formula & space group & case & theory & remark & result \\
\hline
hafnium iron telluride (Hf3Fe5Te4) & No. 6 & - & ML-r²SCAN & - & density 8.96 g/cm³ \\
ZnGa3HgF13 & P3m1 & - & ML-r²SCAN & - & r2SCAN gap without the coupling 3.33 eV \\
C15H11F2NO & P-1 & - & ML-r2SCAN+rVV10 shifted to the HSE06 gap & - & refractive index at 589 nm (along c) 1.86 \\
Ba2SrSn7Ge7Ru14 & No. 123 & - & ML-r²SCAN & - & least unscreened plasma energy over polarisations 1.39 eV \\
MnSn6Ga & P-6m2 & - & ML-r²SCAN & - & wavelength (dip in reflectance) 551 nm \\
HfSe2 & R-3m & N on Se's site, in the growth that favours it most & ML-r2SCAN+rVV10 with HSE06 band edges & further charges may be stable & formation energy with Fermi level at valence band top (charge 0) 1.36 eV \\
ZnIn2O3S & P1 & at 300 K & ML-r2SCAN+rVV10 & - & frequency below which heat is carried (90%) 106 cm-1 \\
Pd2IrO5 & P21/c & - & ML-r2SCAN+U & - & magnetisation 0.049 T \\
P4/nmm LaCuOS(001) on F-43m TiPtSn(110) & - & - & ML-r2SCAN+rVV10 with HSE06 band edges & - & conduction offset (film less substrate) 0.80 eV \\
Ba-Ca-Zn compound Ba3CaZn8 & No. 156 & - & ML-r²SCAN & - & elastic constant (C44) 17.9 GPa \\
magnesium tin arsenide (MgSnAs2) & No. 122 & 300 K & ML-r²SCAN & - & lattice thermal conductivity (c) 13.3 W/(m K) \\
Mg-Zr-Pt-In compound MgZrPtIn & No. 216 & - & ML-r²SCAN & - & interband ε2 (2 eV) 14.4 \\
melt-quenched amorphous titanium-lead-nitrogen (40 at.% Ti, 16 at.% Pb and 44 at.% N, mass density 3.063 g cm⁻³) & - & - & ML-r2SCAN+rVV10 & a learned potential made the glass & mean bond length 2.091 Å \\
Pb7H10N6O8 & No. 15 & - & ML-r2SCAN+rVV10 & - & distance to the next conduction band 0.25 eV \\
Ra4AlFeRu2O12 & P-1 & - & ML-r²SCAN & - & Curie Weiss temperature -428 K \\
Sc-Pd-Ag compound ScPd4Ag & No. 12 & - & ML-r²SCAN & - & reflectance (dip in reflectance) 50.9 % \\